Machine-learning estimates, not calculations

Mo2GaC(0001)/FeRh(100) by surrogate r²SCAN+rVV10 => work of separation 4.85 J/m²
BaZrN2(001)/MgBe2N2(10-11) by surrogate r²SCAN+rVV10 => work of separation 0.63 J/m²
Fm-3m Pd(100) on I4/mmm Ca4Bi2O(001) by surrogate r²SCAN+rVV10 (remark: this method failed a lab check: work of separation) => work of separation 2.01 J/m²
Au(100)/BaAu2O4(100) by surrogate r²SCAN+rVV10 (remark: this method failed a lab check: work of separation) => work of separation 1.73 J/m²
P-3m1 BaMg2As2(0001) on R-3m RbLuS2(10-14) by surrogate r²SCAN+rVV10 => work of separation 0.73 J/m²
Fm-3m Co(110) on R-3c Ga2O3(01-12) by surrogate r²SCAN+rVV10 (remark: this method failed a lab check: work of separation) => work of separation 1.8 J/m²
V5Si3(101)/Mg(0001) by surrogate r²SCAN+rVV10 => work of separation 2.23 J/m²
BaMg2As2(10-11)/CaCd2Sb2(10-11) by surrogate r²SCAN+rVV10 => work of separation 1.07 J/m²
Fm-3m NiSi2(110) on I-42d CuInS2(110) by surrogate r²SCAN+rVV10 (remark: this method failed a lab check: work of separation) => work of separation 1.31 J/m²
V(110)/Li3P(10-10) by surrogate r²SCAN+rVV10 (remark: this method failed a lab check: work of separation) => work of separation 1.43 J/m²
Fm-3m NdSe(100) on P63/mmc GaS(0001) by surrogate r²SCAN+rVV10 (remark: this method failed a lab check: work of separation) => work of separation 0.58 J/m²
ZrRu(100)/VS4(010) by surrogate r²SCAN+rVV10 (remark: this method failed a lab check: work of separation) => work of separation 4.38 J/m²